Machine-learning estimates, not calculations

[estimated HSE06] polar orthorhombic HfO2, Y substituting for Hf immediately neighbouring O at an interstitial site: neutral-state association energy = 0.74 eV